A fitted model's guesses for real and hypothetical materials

| formula | space group | theory | result |
|---|---|---|---|
| ordered Cs₀.₄K₀.₆Y₃I₄F₆ | P3₂21 | ML-hybrid DFT (HSE06) | predicted bandgap 4.0 eV |
| Ba3LuYS6 | R-3c | ML-hybrid DFT (HSE06) | predicted bandgap 3.3 eV |
| Ba5Cu2Te3S3 | C2/c | ML-r2SCAN+rVV10 | m_h* 1.0 mₑ |
| Au₄Pd₈AgZn₅Ti₂ | P-42m | ML-DFT (r2SCAN) | predicted bandgap 0.0 eV |